Estimates for ideal, clean interfaces

formula, functional, remark, work of separation [J m-2]
CuSe2(010) on a PdHg(101) substrate, ML-r2SCAN+rVV10, -, 1.15
BiScO3(010) on a perovskite CaSnO3(001) substrate, ML-r2SCAN+rVV10, -, 2.79
P-6m2 MoC(11-20) on Pbam Bi2Al4O9(010), ML-r2SCAN+rVV10, this method failed a lab check: work of separation, 1.19
Ti3AlC(111) on a V3Ge(111) substrate, ML-r2SCAN+rVV10, -, 4.56
BP(110) on a ZnTe(110) substrate, ML-r2SCAN+rVV10, -, 0.72
LaSn3(100) on a TaAs2(20-1) substrate, ML-r2SCAN+rVV10, -, 1.9
P63/mmc Ru(10-10) on R-3m RbErS2(0001), ML-r2SCAN+rVV10, this method failed a lab check: work of separation, 0.49
tetragonal BaTiO3(100) on an OsP2(101) substrate, ML-r2SCAN+rVV10, -, 1.76
Nb3Te(110) on a Ca2Si(011) substrate, ML-r2SCAN+rVV10, this method failed a lab check: work of separation, 2.18
Zr(10-11) on a TiB2(10-12) substrate, ML-r2SCAN+rVV10, -, 5.48
TbZn(111) on a LuMg(100) substrate, ML-r2SCAN+rVV10, -, 2.34
Tl(0001) on a LaInO3(010) (orthorhombic perovskite structure) substrate, ML-r2SCAN+rVV10, this method failed a lab check: a work of adhesion's change between two substrates, 1.7
PdGe(101) on a V3S(110) substrate, ML-r2SCAN+rVV10, -, 2.74
In(110) on a CsH(100) substrate, ML-r2SCAN+rVV10, this method failed a lab check: work of separation, 0.5
Fd-3m Fe3O4(110) on Pnma LaYO3(100), ML-r2SCAN+rVV10, this method failed a lab check: work of separation, 1.75
LiBr(100) on a Ba2PdF6(100) substrate, ML-r2SCAN+rVV10, -, 0.57
Yb(110) on a SrRuO3(010) substrate, ML-r2SCAN+rVV10, -, 4.26
Cmc21 Mg2PN3(100) on R-3m NaRhO2(0001), ML-r2SCAN+rVV10, -, 1.01
Pm-3m VTc(111) on R-3m Ca2PI(0001), ML-r2SCAN+rVV10, this method failed a lab check: work of separation, 0.8
Sb(0001) on a Si-terminated La2SiO5(010) (X1 oxyorthosilicate structure) substrate, ML-r2SCAN+rVV10, this method failed a lab check: a work of adhesion's change between two substrates, 0.32
P-4m2 AlGaAs2(100) [zincblende (110)] on I41/a SrZnF4(001), ML-r2SCAN+rVV10, -, 1.21
In(001) on a V2C(110) substrate, ML-r2SCAN+rVV10, -, 3.32
Nb3S4(11-20) on a V3Ge(111) substrate, ML-r2SCAN+rVV10, -, 2.53
GaAs(111)B on a BaMg2As2(0001) substrate, ML-r2SCAN+rVV10, -, 1.28
P42/mnm TaO2(101) on P21/c MoO2(010), ML-r2SCAN+rVV10, -, 2.28
CoGa(110) on a CaIn2P2(0001) substrate, ML-r2SCAN+rVV10, this method failed a lab check: work of separation, 2.12
Mo2N(100) on a VB(010) substrate, ML-r2SCAN+rVV10, -, 4.83
Pm-3m TlCl(100) on Pnma LaFeO3(100), ML-r2SCAN+rVV10, -, 0.34
Mo(110) on ThO2(111) (fluorite structure), ML-r2SCAN+rVV10, this method failed a lab check: a work of adhesion's change between two substrates, 1.48
TiAl(101) on a C-terminated Ti3AlC(001) (antiperovskite structure) substrate, ML-r2SCAN+rVV10, "this method has passed no lab check, and failed one on pairs that react", 3.39
NbRh3(100) on a ZrGeTe4(010) substrate, ML-r2SCAN+rVV10, this method failed a lab check: work of separation, 2.54
Co(0001) on a NiSi2(110) (fluorite structure) substrate, ML-r2SCAN+rVV10, "this method has passed no lab check, and failed one on pairs that react", 4.07